Approximate values: calculated results with some random noise added.

Next is the a-HfO$_2$–crystalline NbZrN$_2$ interface, with 4.5 O/nm² at the interface (remark: a learned potential made the glass), where approximate r²SCAN puts the unrelaxed work of separation at 5.12 J/m².
Going by approximate r²SCAN, the shift of the band offsets (GaAs less Ge) for S_Ge at the GaAs/Ge(110) heterointerface (1.46·10¹⁴ at./cm²) (remark: another sort of site lies lower) should be about 0.37 eV.
For crystalline HfNbC2 on amorphous Al2O3 (remark: a learned potential made the glass), approximate r²SCAN gives the unrelaxed work of separation as about 1.2 J/m².
When silicon contacted by amorphous Ti$_{0.50}$Si$_{0.50}$ (sample 17) with P in place of Si at site 1 of plane 5 (4 neighboring Si atoms) is treated with approximate r2SCAN (VASP, unrelaxed), the shift of the electron barrier is about -0.9 eV.
What does approximate HSE06 give for the conduction band offset (Ge less Si) of the interface of Ge on Si(110)? 0.0 eV.
